Machine-learning estimates for real and hypothetical materials (not simulated directly).

Calculations on an Im-3m V(100) contact to P-3m1 HfS₂(0001) with ML-r2SCAN+rVV10 with HSE06 band edges (remark: this method failed a lab check) yield an n-SBH of 0.29 eV.
Calculations on a P-6m2 MoP(10-10) contact to R-3m MgCN₂(01-12) with ML-r2SCAN+rVV10 with HSE06 band edges (remark: this method failed a lab check) yield an n-SBH of 3.05 eV.
With ML-r2SCAN+rVV10 with HSE06 band edges, we obtain for a Fm-3m Pt(100) contact to Fd-3m C(110), coincidence cell 3 (remark: this method failed a lab check) an n-SBH of 4.13 eV.
Calculations on a P6₃/mmc Co(0001) contact to P6₃mc CdS(10-10) with ML-r2SCAN+rVV10 with HSE06 band edges (remark: this method failed a lab check) yield an n-SBH of 0.24 eV.
With ML-r2SCAN+rVV10 with HSE06 band edges, we obtain for a Fm-3m Pt(110) contact to C2/c GdNbO₄(010) (remark: this method failed a lab check; 4f levels left out) an n-SBH of 1.42 eV.
Calculations on a P2₁/m Nb₂Se₃(10-1) contact to P4mm BaTiO₃(100) with ML-r2SCAN+rVV10 with HSE06 band edges (remark: this method failed a lab check) yield an n-SBH of 0.89 eV.
With ML-r2SCAN+rVV10 with HSE06 band edges, we obtain for a P4₁2₁2 Ti₅Si₄(001) contact to P2/c LuTaO₄(11-1) (remark: this method failed a lab check) an n-SBH of 1.25 eV.
Calculations on Fm-3m TaC(100) on P-62m SrAs(10-10) with ML-r2SCAN+rVV10 with HSE06 band edges (remark: this method failed a lab check) yield an n-SBH of 0.03 eV.
Calculations on a Pm-3m YMg(110) contact to Fm-3m MgS(100) with ML-r2SCAN+rVV10 with HSE06 band edges (remark: this method failed a lab check) yield an n-SBH of 0.49 eV.
With ML-r2SCAN+rVV10 with HSE06 band edges, we obtain for a P2₁3 PtAl(100) contact to I4/mmm Ca₄Bi₂O(001) (remark: this method failed a lab check) an n-SBH of 0.80 eV.
Calculations on a P-3m1 Co₂AlSi₂(01-11) contact to Fm-3m Mg₂Si(110) with ML-r2SCAN+rVV10 with HSE06 band edges (remark: this method failed a lab check) yield an n-SBH of 0.06 eV.
Calculations on Pm-3m NbIr3(100) on Pm-3m CsBr(110), fit 2 with ML-r2SCAN+rVV10 with HSE06 band edges (remark: this method failed a lab check) yield an n-SBH of 1.95 eV.
Calculations on a Fm-3m ZrB₁₂(111) contact to Fddd Ag₂SO₄(001) with ML-r2SCAN+rVV10 with HSE06 band edges (remark: this method failed a lab check) yield an n-SBH of 1.01 eV.
With ML-r2SCAN+rVV10 with HSE06 band edges, we obtain for a Pm-3m FeCo(110) contact to Fm-3m Li₂O(111), coincidence cell 2 (remark: this method failed a lab check) an n-SBH of 4.83 eV.
Calculations on a Fm-3m Al(110) contact to I23 Bi₁₂SiO₂₀(110) with ML-r2SCAN+rVV10 with HSE06 band edges (remark: this method failed a lab check) yield an n-SBH of 0.78 eV.
Calculations on an Immm V₃B₄(112) contact to P6₃mc AlN(10-10) with ML-r2SCAN+rVV10 with HSE06 band edges (remark: this method failed a lab check) yield an n-SBH of 2.67 eV.
Calculations on a P4/mmm HgAl(110) contact to I4/mmm Ba₂ZrS₄(001) with ML-r2SCAN+rVV10 with HSE06 band edges (remark: this method failed a lab check) yield an n-SBH of -0.61 eV.
Calculations on an Imma BaAg₂(112) contact to I-42d MgGeAs₂(001) with ML-r2SCAN+rVV10 with HSE06 band edges (remark: this method failed a lab check) yield an n-SBH of 0.79 eV.
With ML-r2SCAN+rVV10 with HSE06 band edges, we obtain for Pm-3m PrCd(100) on Pnma LaAsTe(001) (remark: this method failed a lab check; 4f levels left out) an n-SBH of -0.16 eV.
With ML-r2SCAN+rVV10 with HSE06 band edges, we obtain for Pbam Y4C5(010) on Fm-3m CaS(100), fit 2 (remark: this method failed a lab check) an n-SBH of 0.65 eV.
Calculations on Fm-3m Co2FeAl(111) on P63mc MgTe(10-10) with ML-r2SCAN+rVV10 with HSE06 band edges (remark: this method failed a lab check) yield an n-SBH of 1.55 eV.
With ML-r2SCAN+rVV10 with HSE06 band edges, we obtain for a Pm-3m NbIr₃(110) contact to Imma Zn₂SnO₄(001) [spinel (100)], coincidence cell 3 (remark: this method failed a lab check) an n-SBH of 0.16 eV.
Calculations on a Pnnm Pd₂B(010) contact to R-3 Er₄Ti₃O₁₂(01-12) with ML-r2SCAN+rVV10 with HSE06 band edges (remark: this method failed a lab check; 4f levels left out) yield an n-SBH of 1.50 eV.
With ML-r2SCAN+rVV10 with HSE06 band edges, we obtain for a P6₃/mmc Co(0001) contact to P-42₁m AgYTe₂(100) (remark: this method failed a lab check) an n-SBH of 0.88 eV.
Calculations on a Fd-3m LaRh₂(100) contact to Pmc2₁ ScAlN₂(010) [wurtzite (10-10)] with ML-r2SCAN+rVV10 with HSE06 band edges (remark: this method failed a lab check) yield an n-SBH of 2.25 eV.
Calculations on Fm-3m Ag(110) on P-3m1 SrMg2N2(0001) with ML-r2SCAN+rVV10 with HSE06 band edges (remark: this method failed a lab check) yield an n-SBH of 1.85 eV.
Calculations on a Fm-3m TiN(100) contact to F-43m InAs(100) with ML-r2SCAN+rVV10 with HSE06 band edges (remark: this method failed a lab check) yield an n-SBH of -0.43 eV.
Calculations on a P4/mmm MnPt(001) contact to Fm-3m PbPo(100) with ML-r2SCAN+rVV10 with HSE06 band edges (remark: this method failed a lab check) yield an n-SBH of -0.36 eV.
With ML-r2SCAN+rVV10 with HSE06 band edges, we obtain for a P-6m2 WN(10-12) contact to P6₃mc InN(11-20) (remark: this method failed a lab check) an n-SBH of -0.88 eV.
Calculations on Pm-3m TbZn(111) on R-3m RbLaO2(0001) with ML-r2SCAN+rVV10 with HSE06 band edges (remark: this method failed a lab check; 4f levels left out) yield an n-SBH of 3.96 eV.
With ML-r2SCAN+rVV10 with HSE06 band edges, we obtain for a P6₃/mmc Hf(10-10) contact to Pmn2₁ AgCu₂PS₄(010) (remark: this method failed a lab check) an n-SBH of 1.74 eV.
Calculations on an Imm2 Cu₂GeTe₃(101) contact to P6₃/mmc LiNbO₂(0001) with ML-r2SCAN+rVV10 with HSE06 band edges (remark: this method failed a lab check) yield an n-SBH of 2.24 eV.